Approximate values: calculated results with some random noise added.

Method: approximate PBE0; property: transition level above valence band (+7/+5); structure: the v_O–N_O complex in ordered Hf0.5Zr0.5O2 (Pc, monoclinic, ordered alloy) (remark: the host may rearrange around N_O–v_O(+7); N_O–v_O(+7) may not be converged; N_O–v_O(+5) may not be converged; a level of N_O–v_O may be missing); value: about 1.4 eV.
With the approximate HSE functional, the transition level above valence band (-1/-2) for Cl on O's site next to a vacancy of Al in α-Al2O3 (R-3c) (remark: Cl_O–v_Al can rearrange into a lower defect) works out to 1.7 eV.
Q: What is the approximate HSE transition level above valence band (+1/0) for the In_Sn–F_O complex in rutile SnO2? A: -0.12 eV.
For the point defect Cu_i in monoclinic HfO2 (P21/c, monoclinic), approximate r²SCAN gives the transition level above valence band (+2/+1) as 1.8 eV.
Using approximate PBE0, we find that the transition level above valence band (+1/0) for the Hf_Si–Hf_Si complex in alpha-quartz SiO2 is 0.7 eV.
Within the approximate r²SCAN approximation, the transition level above valence band (+1/0) for the P_Si–P_Si complex in diamond cubic Si (Fd-3m, cubic) takes the value 0.5 eV.
For W on Hf's site next to interstitial H in HfZrO4 (Pc, an ordered alloy), we find the approximate HSE transition level above valence band (+1/0) to be about 3.60 eV.
The predicted transition level above valence band (-3/-4) for the v_Al–N_O complex in theta-Al2O3 (remark: N_O–v_Al(-3) may not be converged; N_O–v_Al(-4) may not be converged; N_O–v_Al can rearrange into a lower defect), using approximate HSE, is 3.5 eV.
